Estimated by a model fitted to DFT

Pt (111) deposited on Mo₂N (001) by ML-r2SCAN+rVV10 (remark: this method has passed no lab check, and failed one on pairs that react) → work of separation 3.97 J/m²
Im-3m Fe(111) on Pmmn Cu3Al(021) by ML-r2SCAN+rVV10 → work of separation 3.41 J/m²
cubic FeCo (110) on tetragonal CuAl₂ (211) by ML-r2SCAN+rVV10 → work of separation 4.06 J/m²
hexagonal YCu₅ (112̄1) on monoclinic In₂Ge₂O₇ (110) by ML-r2SCAN+rVV10 (remark: this method failed a lab check: work of separation) → work of separation 2.11 J/m²
tetragonal V₈N (100) on cubic ZnGa₂O₄ (110) by ML-r2SCAN+rVV10 (remark: this method failed a lab check: work of separation) → work of separation 3.43 J/m²
orthorhombic CuSe₂ (010) on cubic Nb₃Te (100) by ML-r2SCAN+rVV10 → work of separation 3.09 J/m²
P-62m TaN(10-10) on P6/mmm YCu5(0001) by ML-r2SCAN+rVV10 → work of separation 3.72 J/m²
P6/mmm YCu5(0001) on Fm-3m ThGe(100) by ML-r2SCAN+rVV10 → work of separation 2.35 J/m²
W (110) deposited on C49-type TiSi₂ (010) by ML-r2SCAN+rVV10 (remark: this method has passed no lab check, and failed one on pairs that react) → work of separation 5.18 J/m²
Pb (001) deposited on CoSi (110) by ML-r2SCAN+rVV10 (remark: this method has passed no lab check, and failed one on pairs that react) → work of separation 1.25 J/m²
Ca(001) on NbO(110) (niobium monoxide structure) by ML-r2SCAN+rVV10 (remark: this method has passed no lab check, and failed one on pairs that react) → work of separation 2.02 J/m²
hexagonal FeSn (0001) on cubic TaIr₃ (100) by ML-r2SCAN+rVV10 → work of separation 4.85 J/m²
cubic TmAu (111) on cubic SrHg (111) by ML-r2SCAN+rVV10 → work of separation 1.82 J/m²
Pm-3m ScPt3(100) on P4/nmm PaAs2(001) by ML-r2SCAN+rVV10 → work of separation 3.3 J/m²
Pb (001) deposited on CaF₂ (111) by ML-r2SCAN+rVV10 (remark: this method failed a lab check: a work of adhesion's change between two substrates) → work of separation 0.27 J/m²
Fm-3m Au(110) on Pm-3m FeCo(110) by ML-r2SCAN+rVV10 → work of separation 3.31 J/m²